Estimated by a model fitted to DFT

With surrogate r²SCAN+rVV10, we obtain for I41/amd Mo2N(100) on Fm-3m Au(100) an ideal work of separation (W_sep) of 3.09 J m⁻².